At the ML-r2SCAN+rVV10, averaged at 300 K level, yttrium oxide nitrate (Aem2, #39) shows a direction-averaged hole mass of 3.05 mₑ. At the ML-r2SCAN+rVV10 with HSE06 band edges level, monolayer SnSe2 supported on Ca2N (remark: this method failed a lab check) shows an E_c − E_F at the interface of 0.00 eV. At the ML-r2SCAN+rVV10 level, a neutral Zn-site vacancy (VZn) in Cd1 S1 Se1 Zn1 (Pca21, #29) (Zn-rich) shows a formation enthalpy of 4.12 eV. According to ML-r2SCAN+rVV10 with HSE06 band edges, Ag(111)/MgSiN2(100) (β-NaFeO2 structure) has an E_c − E_F at the interface of 3.44 eV. According to ML-DFT-r2SCAN, the (10-11) surface plane of In1 N3 W1 (R-3, #148) has an IP of 5.94 eV. At the ML-DFT-PBEsol level, In3 Ir1 Pd2 Y3 (P-62m, #189) shows a shear elastic modulus of 29.9 GPa. At the ML-DFT-HSE06 level, the (130) surface of RaLaAgSe3 (Cmcm) (from the bulk band edges) shows an IP of 4.72 eV. According to ML-r2SCAN+U+rVV10, KCr2Sn2MoF14 (Immm) (remark: without LO-TO splitting) has a highest phonon wavenumber at q = 0 (without LO–TO splitting) of 599 cm⁻¹. According to ML-r2SCAN+rVV10, P42/mnm RuO2(100) on Cmcm TaB(010), fit 2 (remark: this method failed a lab check) has a work of interfacial separation of 5.69 J m-2. According to ML-r2SCAN+rVV10, C16H22O14P4Pr2 (P-1, #2) has an effective mass of electrons of 4.1 mₑ. According to ML-DFT-r2SCAN, La1 Nb1 Se4 (P-1, #2) (remark: without LO-TO splitting) has a highest phonon wavenumber at q = 0 (without LO–TO splitting) of 295 cm⁻¹. According to ML-DFT-r2SCAN, MgCdPN3 (C2) has an ε_s of 10.3. According to ML-HSE06 + SOC, the Ge0.5Si0.5/GaSb0.125As0.875 heterojunction grown on GaAs(110) (remark: this method failed a lab check) has a conduction band discontinuity ΔE_c (positive if higher in GaAs0.875Sb0.125) of 0.11 eV. According to ML-DFT-r2SCAN, amorphous Au35Zr39P26 (remark: a learned potential made the glass) has an energy of formation of -0.78 eV atom⁻¹. According to ML-r2SCAN+U, Sc2VO5 (C2/c) has a bulk modulus B_0 of 160 GPa. At the ML-r2SCAN+rVV10 level, Br1 Cs2 K1 O1 (P4/mmm, #123) shows a predicted bandgap of 0.89 eV. At the ML-r2SCAN+rVV10 with HSE06 band edges level, Pnma PbCl2(001) on P63/mmc MoSe2(0001) shows a valence band discontinuity ΔE_v (positive if higher in PbCl2) of -1.83 eV. At the ML-DFT-r2SCAN level, B1 Ge3 H4 N1 O8 (P-1, #2) shows an E_form of -1.51 eV atom⁻¹. At the ML-DFT-r2SCAN level, Ti4NbSiSb2 (I4/mcm) shows a bulk modulus B_0 of 137 GPa. At the ML-r2SCAN with HSE06's shift level, glassy ZnO–ZrO2 (67 mol% ZnO, 33 mol% ZrO2) (remark: a learned potential made the glass; this method failed a lab check) shows a predicted optical gap E_opt from Tauc extrapolation of 3.79 eV. According to ML-DFT-r2SCAN, a film of PtTl on HfSiO4 (remark: a learned potential made the glass; this method failed a lab check) has an eWF of 4.26 eV. At the ML-DFT-r2SCAN level, Ca in the Cu matrix (T = 450 K) shows a ΔG_seg at grain boundaries of -1.41 eV. At the ML-r2SCAN+rVV10 level, F5 In1 Mg1 O1 Sr1 (Pca21, #29) shows a bulk modulus B_0 of 90 GPa. At the ML-r2SCAN with HSE06 band edges level, O-terminated diamond(110) with a Ni2P overlayer (remark: this method failed a lab check) shows an E_c − E_F at the interface of 3.62 eV. At the ML-DFT-HSE06 level, N3 O1 Rh1 Ru1 (I4/m, #87) shows a predicted bandgap of 0.12 eV. According to ML-DFT-r2SCAN, La3 Sm1 Zn4 (P4/mmm, #123) has an E_form of -0.33 eV atom⁻¹. At the ML-r2SCAN+rVV10 level, glassy GeO2–SiO2–PbO (44 mol% GeO2, 41 mol% SiO2, 15 mol% PbO) (remark: a learned potential made the glass) shows a modulus of elasticity of 48.7 GPa. According to ML-DFT-HSE06, disilicon dinitride oxide (Imm2, #44) has a predicted bandgap of 6.48 eV. At the ML-DFT-r2SCAN level, dilute-limit Ir incorporation in wolfram (Im-3m, #229) shows an enthalpy of solution from the pure element of 0.73 eV. At the ML-DFT-r2SCAN level, the (001) surface plane of Cr1 O6 Sc1 Te1 (Pm, #6) shows an IP of 6.06 eV. At the ML-DFT-r2SCAN level, S in the Al matrix (T = 500 K) shows a ΔG_seg at grain boundaries of -1.07 eV. According to ML-r2SCAN+rVV10, Cmcm SnSe(010) on Fm-3m Cu(110), fit 4 (remark: this method failed a lab check) has a work of interfacial separation of 1.43 J m-2.